Estimated by a model fitted to DFT

Compound  System  Functional  Remark  Result
theta-aluminum oxide  B_{Al}-As_{O} pair  ML-estimated HSE06  shallow levels aren't counted  (+3/+2) level relative to the valence band maximum 1.45 eV
4H-silicon carbide  Fe_{i}-P_{C} pair  surrogate HSE06  shallow levels aren't counted  (+2/+1) level's depth below the conduction band minimum 1.66 eV